Machine-learning estimates for materials that may not exist

## PuCsBr6 in R-3m
ML-r2SCAN+rVV10 results
hole mass (in the ab plane): 2.84 m_e

## Ba<sub>2</sub>BiAgO<sub>6</sub> in R-3
ML-r²SCAN results
hole mass (in the ab plane): 1.13 m_e

## FrUF6 in R-3m
ML-r²SCAN results
hole mass (in the ab plane): 48 m_e

## AcSnAsO<sub>6</sub> in P-31c
ML-r²SCAN results
hole mass (in the ab plane): 4.8 m_e

## Ca<sub>4</sub>O<sub>3</sub>Se in R3m
ML-r2SCAN+rVV10 results
hole mass (in the ab plane): 1.81 m_e

## NbMo<sub>2</sub>F<sub>6</sub> in P4<sub>2</sub>nm
ML-r2SCAN+U results
hole mass (in the ab plane): 7.1 m_e

## NaZn<sub>2</sub>AgSe<sub>2</sub>F<sub>2</sub> in P6<sub>3</sub>mc
ML-r²SCAN results
hole mass (in the ab plane): 0.66 m_e

## Cs<sub>2</sub>KCl<sub>3</sub> in P-3m1
ML-r2SCAN+rVV10 results
hole mass (in the ab plane): 5.2 m_e

## Fr<sub>2</sub>NaRh<sub>3</sub>F<sub>12</sub> in R-3m
ML-r²SCAN results
hole mass (in the ab plane): 7.5 m_e

## BI3 in R-3
ML-r2SCAN+rVV10 results
hole mass (in the ab plane): 2.28 m_e

## ZnSn2F6 in P-3m1
ML-r2SCAN+U+rVV10 results
hole mass (in the ab plane): 2.81 m_e

## BiZrTaO<sub>6</sub> in R3m
ML-r²SCAN results
hole mass (in the ab plane): 1.48 m_e

## RbCaPaS<sub>4</sub> in I4<sub>1</sub>cd
ML-r2SCAN+rVV10 results
hole mass (in the ab plane): 1.00 m_e

## lanthanum vanadate (LaVO<sub>4</sub>) in P4/nbm
ML-r²SCAN results
hole mass (in the ab plane): 2.51 m_e

## Fe2BaThO6 in R-3
ML-r²SCAN results
hole mass (in the ab plane): 2.98 m_e

## Rb<sub>2</sub>SnI<sub>2</sub>Cl<sub>2</sub> in I4/mmm
ML-r2SCAN+rVV10 results
hole mass (in the ab plane): 0.175 m_e